Estimated by a model fitted to DFT

- rutile SnO2, (C_O–Vac_Sn) defect complex: ML-HSE06 (remark: shallow levels aren't counted) charge-state transition level (2+/0) referenced to the VBM 2.5 eV
- C (space group Fd-3m), (Bi_C–Cr_C) defect complex: surrogate HSE06 association energy (Bi_C (q = +1) + Cr_C (q = +2) → (Bi_C-Cr_C) (q = +3), energy released on pairing) -1 eV
- bixbyite In2O3, (La_In–Zn_In) defect complex: estimated HSE06 (remark: shallow levels aren't counted) charge-state transition level (0/-) referenced to the VBM 1.05 eV
- 2H-MoS2 (space group P63/mmc), As on S's site next to a vacancy of S: surrogate HSE06 association energy (As_S (q = 0) + Vac_S (q = 0) + h⁺ → (As_S-Vac_S) (q = +1), energy released on pairing) 0.41 eV